In place of calculations or measurements, all entries below give a machine-learned model's estimate of what the named method would yield. Some random noise has been added.

Note that the ML-estimated HSE binding energy (positive if they attract) (between neutral defects) for a complex of Bi replacing As and an As monovacancy in CuAu-I ordered In0.5Ga0.5As (P-4m2, No. 115, ordered arrangement of the alloy atoms) is 1.0 eV.
We consider an interstitial Cr atom located at the Ge(111)/La boundary (remark: an idealized interface), for which the ML-estimated r²SCAN interfacial segregation energy is -3.66 eV.
We report the ML-estimated HSE binding energy (positive if they attract) (between neutral defects) for the (Ta_i + Nb_i) complex in zincblende SiGe (chemically ordered alloy) as about 1.1 eV.
Within ML-estimated r²SCAN, the work of separation (relaxed separated slabs minus the joined interface, per unit area, with the impurity on its preferred side) for Pd(111) on ZnO(101̄0) with Cl at a dose of 9.0e14 cm^-2 between them (remark: not checked against measurements) comes to about 0.2 J/m2.
Within the ML-estimated HSE approximation, the pair binding energy (positive = bound) for neutral pair from neutral constituents for the beryllium–cobalt complex (Be_Si–Coᵢ) in zinc-blende SiGe (ordered alloy) takes the value about 1.9 eV.
What does ML-estimated r²SCAN+rVV10 give for the relaxed work of separation (cost per unit area of detaching the film, with the impurity on the more favourable face) of the TiN(001)/WSi₂(001) boundary decorated with Cl at 2.4 atoms per nm² (remark: this method has passed no lab check, and failed one on pairs that react)? about 0.56 J/m2.
Note on the Br–Hf complex (Br$_{Si}$–Hf$_{Si}$) in diamond cubic Si (No. 227): E$_{b}$ (> 0 is attractive) for neutral pair from neutral constituents with ML-estimated HSE is about 1.9 eV.
The entry for the defect in diamond-cubic Ge (Fd-3m) made by adding an interstitial Mo atom to a vacancy whose nearest neighbours include four Sb (remark: all defects neutral) records the ML-estimated HSE stepwise interstitial binding energy as 1.34 eV.
ML-estimated HSE predicts the binding energy E<sub>b</sub> (neutral pair from neutral constituents, isolated defects minus complex) for tantalum at an interstitial site paired with a substitutional lithium impurity at the silicon site (Ta<sub>i</sub>–Li<sub>Si</sub>) in zinc-blende GeSi (alloy with ordered site occupancy) to be 2.4 eV.
For the binding energy (positive if they attract) (between neutral defects) for a pair made of a substitutional Co impurity at the Ge site and a Hf interstitial defect in zinc-blende SiGe (#216, ordered alloy), the ML-estimated HSE value is 2.6 eV.
Next is a vacancy of Te next to Zr on Cd's site in zinc-blende CdTe (F-43m), where ML-estimated HSE puts the association energy (neutral defects, positive means attraction) at about 0.3 eV.
